Calculated results with some random noise added

* monoclinic ZrO2, chlorine replacing an oxygen atom paired with substitutional strontium on the zirconium sublattice: approximate HSE06 +4/+3 level below the conduction band minimum 5.14 eV